Estimated by a model fitted to DFT

{"compound": "fluorite-type HgF2(100) with a tetragonal Sn(100) overlayer", "method": "ML-estimated r2SCAN+rVV10", "remark": "this method failed a lab check: work of separation", "work of separation (WoS) [J/m^2]": 2}
{"compound": "rhombohedral ZnSnF6(01-12) with a M'-GdTaO4(001) overlayer", "method": "ML-estimated r2SCAN+rVV10", "work of separation (WoS) [J/m^2]": 1.2}
{"compound": "Pm-3m Ni3Si(100) on Pm-3m FeNi3(100)", "method": "ML-estimated r2SCAN+rVV10", "work of separation (WoS) [J/m^2]": 6}
{"compound": "I41/amd WB(001) on P-3m1 CaCd2P2(0001)", "method": "ML-estimated r2SCAN+rVV10", "remark": "this method failed a lab check: work of separation", "work of separation (WoS) [J/m^2]": 1.2}
{"compound": "tetragonal MnF2(110) with a hexagonal TaSi2(10-10) overlayer", "method": "ML-estimated r2SCAN+rVV10", "remark": "this method failed a lab check: work of separation", "work of separation (WoS) [J/m^2]": 1.5}
{"compound": "rhombohedral RbDyS2(0001) with a fcc Cu(111) overlayer", "method": "ML-estimated r2SCAN+rVV10", "remark": "this method failed a lab check: work of separation", "work of separation (WoS) [J/m^2]": 0.3}
{"compound": "orthorhombic BaCeO3(001) with a hexagonal ScB2(10-11) overlayer", "method": "ML-estimated r2SCAN+rVV10", "remark": "this method failed a lab check: work of separation", "work of separation (WoS) [J/m^2]": 1.8}
{"compound": "tetragonal MoSi2(001) with a cubic CoAl(100) overlayer", "method": "ML-estimated r2SCAN+rVV10", "work of separation (WoS) [J/m^2]": 5.7}